Estimates, from a fitted model

For each compound: ML-estimated α_L [10⁻⁶/K]; ML-estimated melting point [K]; ML-estimated hardness [HV]
PdFe2O4, 8.3 1592 817
Mg3(AsS4)2, 13.7 1009 237
Hf3Al3N7, 6.7 2406 2261
Tm0.7Mn1.3O3, 8.6 1959 1196
LiSe3O3Cl15, 33.4 289 83
NaBr0.4Cl0.6, 40.0 993 17.6
K4GaF7, 28.0 1159 127
CeC (Fm-3m, #225), 8.8 2218 689